ordered ZnS0.25Se0.75 (Pmm2) by ML-r2SCAN+rVV10 → mass density 5.08 g/cm^3